Learned estimates of DFT results for possibly hypothetical materials

Calculations on P63/mmc MoSe2(0001) on R-3m KLuS2(0001), fit 2 with ML-r²SCAN+rVV10 yield a shortest distance across of 3.4 Å.